{"compound": "Ni(001) on S-ended Ti2SC(0001) (211 MAX structure)", "method": "ML-r2SCAN+rVV10", "remark": "this method failed a lab check", "W_sep [J/m2]": 2.8}
{"compound": "interface between Os(0001) and YOF(0001) (rhombohedral oxyfluoride structure)", "method": "ML-r2SCAN+rVV10", "remark": "this method failed a lab check", "W_sep [J/m2]": 0.6}
{"compound": "interface between Ru(0001) and VB(101) (CrB structure)", "method": "ML-r2SCAN+rVV10", "remark": "this method failed a lab check", "W_sep [J/m2]": 5.0}
{"compound": "interface between Sn(100) and YSi(010) (CrB structure)", "method": "ML-r2SCAN+rVV10", "remark": "this method failed a lab check", "W_sep [J/m2]": 1.6}
{"compound": "interface between Ag(111) and Ta₂C(01−12) (anti-CdI2 structure)", "method": "ML-r2SCAN+rVV10", "remark": "this method failed a lab check", "W_sep [J/m2]": 2.6}
{"compound": "interface between Sc(0001) and Si-terminated CoSi(111) (FeSi structure)", "method": "ML-r2SCAN+rVV10", "remark": "this method failed a lab check", "W_sep [J/m2]": 4.2}
{"compound": "interface between Co(0001) and Ti-terminated Ti₂SnC(0001) (211 MAX structure)", "method": "ML-r2SCAN+rVV10", "remark": "this method failed a lab check", "W_sep [J/m2]": 4.9}
{"compound": "Nb(110) on TaN(001) (rock salt structure)", "method": "ML-r2SCAN+rVV10", "remark": "this method failed a lab check", "W_sep [J/m2]": 3.5}
{"compound": "Pt3Sn(111) on B-ended ReB2(0001) (rhenium diboride structure)", "method": "ML-r2SCAN+rVV10", "remark": "this method failed a lab check", "W_sep [J/m2]": 2.2}
{"compound": "Ni(001) on B-ended TiB2(0001) (aluminium diboride structure)", "method": "ML-r2SCAN+rVV10", "remark": "this method failed a lab check", "W_sep [J/m2]": 5.5}
{"compound": "La(111) on Ga2O3(11−20) (corundum structure)", "method": "ML-r2SCAN+rVV10", "remark": "this method failed a lab check", "W_sep [J/m2]": 2.8}
{"compound": "interface between Pb(111) and Ta₃N₅(011) (pseudobrookite structure)", "method": "ML-r2SCAN+rVV10", "remark": "this method failed a lab check", "W_sep [J/m2]": 0.6}
{"compound": "interface between NiAl(110) and TiO₂(101) (rutile structure)", "method": "ML-r2SCAN+rVV10", "remark": "this method failed a lab check", "W_sep [J/m2]": 1.2}
{"compound": "interface between Ga(010) and SrF₂(111) (fluorite structure)", "method": "ML-r2SCAN+rVV10", "remark": "this method failed a lab check", "W_sep [J/m2]": 0.3}
{"compound": "interface between Mo(110) and CaCO₃(10−14) (calcite structure)", "method": "ML-r2SCAN+rVV10", "remark": "this method failed a lab check", "W_sep [J/m2]": 0.9}
{"compound": "interface between Mo(110) and InTaO₄(010) (wolframite structure)", "method": "ML-r2SCAN+rVV10", "remark": "this method failed a lab check", "W_sep [J/m2]": 2.2}
{"compound": "interface between Y(0001) and PtCoO₂(01−12) (delafossite structure)", "method": "ML-r2SCAN+rVV10", "remark": "this method failed a lab check", "W_sep [J/m2]": 4.5}
{"compound": "interface between Ni(111) and MoSi₂(001) (molybdenum disilicide structure)", "method": "ML-r2SCAN+rVV10", "remark": "this method failed a lab check", "W_sep [J/m2]": 4.5}
{"compound": "interface between Pd(001) and B-terminated ZrB₂(0001) (aluminium diboride structure)", "method": "ML-r2SCAN+rVV10", "remark": "this method failed a lab check", "W_sep [J/m2]": 4.9}
{"compound": "interface between Pt(111) and NbN(001) (rock salt structure)", "method": "ML-r2SCAN+rVV10", "remark": "this method failed a lab check", "W_sep [J/m2]": 3.4}
{"compound": "Bi(0001) on Al-ended V2AlC(0001) (211 MAX structure)", "method": "ML-r2SCAN+rVV10", "remark": "this method failed a lab check", "W_sep [J/m2]": 0.8}
{"compound": "interface between Cd(0001) and Al-terminated Ti₃AlC₂(0001) (312 MAX structure)", "method": "ML-r2SCAN+rVV10", "remark": "this method failed a lab check", "W_sep [J/m2]": 1.4}
{"compound": "interface between Sc(0001) and Ta₂O₅(111) (B-type pentoxide structure)", "method": "ML-r2SCAN+rVV10", "remark": "this method failed a lab check", "W_sep [J/m2]": 3.1}
{"compound": "interface between CuZn(110) and SrO-terminated SrTiO₃(001) (cubic perovskite structure)", "method": "ML-r2SCAN+rVV10", "remark": "this method failed a lab check", "W_sep [J/m2]": 0.8}